Crystal & Space group & System & Functional & Ionization energy [eV] \\
\hline
La$_7$Nb$_3$W$_4$O$_{30}$ & #2 & (001) surface plane & ML-DFT (r2SCAN) & 7.2 \\